# Values estimated by a neural network for possibly hypothetical materials (not first-principles results)

We ran ML-r²SCAN+rVV10 with HSE06 band edges on a film of C2/c Y2SiO5(20-1) on Ima2 Ca2Ga2O5(110) and found that its valence offset (film less substrate) is -1.06 eV.

We ran ML-r2SCAN on Cu8LaHf3V6O27 (P-31m) and found that its predicted band gap is 0.00 eV.

When the LaTaNbGe2 (1 0 0) surface (I-4m2, no. 119) is calculated with ML-r2SCAN, the work function is 3.65 eV.

We ran ML-r2SCAN on the interchange of one Cu atom and one Se atom in Zr3Cu4Se4 (Immm, no. 71) (charge: 0) and found that its energy to exchange two nearby atoms is 1.99 eV.

We ran ML-r²SCAN+rVV10 on La2Ir2Al (Immm, no. 71) and found that its predicted band gap is 0.00 eV.

We ran ML-PBEsol+U on MnFeGa2O6 (P1, no. 1) and found that its static permittivity is 18.3.

When Li2Ge2S3 (C2/m, no. 12) is calculated with ML-r2SCAN, the energy of formation is -0.79 eV/atom.

When the NaTaO3/Ba0.5Pb0.5Zr0.75Hf0.25O3 heterojunction (substrate: AgTa0.25Sb0.75O3(001)) is calculated with an ML model of a dielectric-dependent hybrid+SOC (remark: this method failed a lab check), the electron barrier from the first layer into the second is 0.49 eV.

When Cs4ZnAg4N4F8 (P-1, no. 2) is calculated with ML-r2SCAN, the mean electron mass is 1.89 m_e.

We ran ML-HSEsol on Hf3Fe8Sb4 (P4/nmm, no. 129) and found that its energy of formation is -0.16 eV/atom.

When the Pt4Ga3Si (1 0 1) surface (P1, no. 1) is calculated with ML-RPBE, the adsorption energy of H by RPBE is -0.18 eV.

We ran ML-r2SCAN on Nb2SO8 (P63, no. 173) and found that its mean electron mass is 1.80 m_e.